Approximate values from a learned model for possibly hypothetical materials (not first-principles results)

Si–B–O–N glass (30.3 at.% Si, 7.1 at.% B, 45 at.% O and 17.5 at.% N) / ML-r2SCAN+rVV10 (remark: a learned potential made the glass) / mass per unit volume 2.36 g cm⁻³
non-crystalline WZrCu (atomic ratio W:Zr:Cu = 69:20:11) / ML-DFT (r2SCAN) (remark: a learned potential made the glass) / mass per unit volume 14.73 g cm⁻³
NbGeS glass (atomic ratio Nb:Ge:S = 72:11:17) / ML-r2SCAN+rVV10 (remark: a learned potential made the glass) / mass per unit volume 7.57 g cm⁻³
Si₂₂.₉Ca₇.₉Mg₄.₇Na₄O₆₀.₅ glass / ML-r2SCAN+rVV10 (remark: a learned potential made the glass) / mass per unit volume 2.61 g cm⁻³
SiTeSe glass (atomic ratio Si:Te:Se = 51:30:19) / ML-r2SCAN+rVV10 (remark: a learned potential made the glass) / mass per unit volume 3.74 g cm⁻³
non-crystalline CoCu (atomic ratio Co:Cu = 53:47) / ML-DFT (r2SCAN) (remark: a learned potential made the glass) / mass per unit volume 8.92 g cm⁻³
Hf₁₄.₈Y₁₀.₄Ta₈.₄O₆₆.₃ glass / ML-r2SCAN+rVV10 (remark: a learned potential made the glass) / mass per unit volume 7.95 g cm⁻³
Bi₁₈.₆Nb₁₅.₃O₆₆.₁ glass / ML-r2SCAN+rVV10 (remark: a learned potential made the glass) / mass per unit volume 6.77 g cm⁻³
La₂₉Hf₉.₂O₆₁.₈ glass / ML-r2SCAN+rVV10 (remark: a learned potential made the glass) / mass per unit volume 6.94 g cm⁻³
GeSiSeS glass (atomic ratio Ge:Si:Se:S = 22:26:33:19) / ML-r2SCAN+rVV10 (remark: a learned potential made the glass) / mass per unit volume 3.39 g cm⁻³
non-crystalline FeCoPd (atomic ratio Fe:Co:Pd = 47:33:20) / ML-DFT (r2SCAN) (remark: a learned potential made the glass) / mass per unit volume 8.81 g cm⁻³
amorphous Ga94Zn6 oxide / ML-r2SCAN+rVV10 (remark: a learned potential made the glass) / mass per unit volume 5.25 g cm⁻³
GeSeSH glass (atomic ratio Ge:Se:S:H = 33:21:20:26) / ML-r2SCAN+rVV10 (remark: a learned potential made the glass) / mass per unit volume 3.85 g cm⁻³
non-crystalline CoZrB (atomic ratio Co:Zr:B = 71:15:14) / ML-DFT (r2SCAN) (remark: a learned potential made the glass) / mass per unit volume 8.09 g cm⁻³
amorphous Ta41Zr37Hf22 oxide / ML-r2SCAN+rVV10 (remark: a learned potential made the glass) / mass per unit volume 7.39 g cm⁻³
non-crystalline FeTaB (atomic ratio Fe:Ta:B = 82:8:10) / ML-DFT (r2SCAN) (remark: a learned potential made the glass) / mass per unit volume 8.67 g cm⁻³
Si–Al–Nb–O–N glass (24.9 at.% Si, 4.8 at.% Al, 4.4 at.% Nb, 62 at.% O and 4 at.% N) / ML-r2SCAN+rVV10 (remark: a learned potential made the glass) / mass per unit volume 2.64 g cm⁻³
non-crystalline CoFeP (atomic ratio Co:Fe:P = 58:34:8) / ML-DFT (r2SCAN) (remark: a learned potential made the glass) / mass per unit volume 8.12 g cm⁻³
amorphous P54Cu46 oxide / ML-r2SCAN+rVV10 (remark: a learned potential made the glass) / mass per unit volume 3.49 g cm⁻³
Si₁₉.₃Zr₁₄O₆₆.₇ glass / ML-r2SCAN+rVV10 (remark: a learned potential made the glass) / mass per unit volume 3.47 g cm⁻³
GePTeS glass (atomic ratio Ge:P:Te:S = 11:15:37:37) / ML-r2SCAN+rVV10 (remark: a learned potential made the glass) / mass per unit volume 3.93 g cm⁻³
ZrB glass (atomic ratio Zr:B = 56:44) / ML-DFT (r2SCAN) (remark: a learned potential made the glass) / mass per unit volume 6.00 g cm⁻³
Al–Sc–O–N glass (37.2 at.% Al, 3.7 at.% Sc, 55 at.% O and 4.1 at.% N) / ML-r2SCAN+rVV10 (remark: a learned potential made the glass) / mass per unit volume 3.21 g cm⁻³
Zr₁₃Hf₁₁.₉Al₁₀.₂O₆₅ glass / ML-r2SCAN+rVV10 (remark: a learned potential made the glass) / mass per unit volume 6.44 g cm⁻³
amorphous Te56Si36C8 oxide / ML-r2SCAN+rVV10 (remark: a learned potential made the glass) / mass per unit volume 4.39 g cm⁻³
B₂₄.₉Ca₁₈.₈O₅₆.₂ glass / ML-r2SCAN+rVV10 (remark: a learned potential made the glass) / mass per unit volume 2.66 g cm⁻³
AgSeS glass (atomic ratio Ag:Se:S = 44:34:22) / ML-r2SCAN+rVV10 (remark: a learned potential made the glass) / mass per unit volume 6.24 g cm⁻³
amorphous Zr61W20Sn19 oxide / ML-r2SCAN+rVV10 (remark: a learned potential made the glass) / mass per unit volume 5.93 g cm⁻³
Sn₂₇.₈Mg₈.₃O₆₃.₉ glass / ML-r2SCAN+rVV10 (remark: a learned potential made the glass) / mass per unit volume 6.03 g cm⁻³
amorphous Zr52Hf29Si16La3 oxide / ML-r2SCAN+rVV10 (remark: a learned potential made the glass) / mass per unit volume 6.17 g cm⁻³
amorphous Pb22Ge20Se27Zr31 / ML-r2SCAN+rVV10 (remark: a learned potential made the glass) / mass per unit volume 6.88 g cm⁻³
Si₂₁.₇B₁₁.₆Sr₂.₉O₆₃.₈ glass / ML-r2SCAN+rVV10 (remark: a learned potential made the glass) / mass per unit volume 2.34 g cm⁻³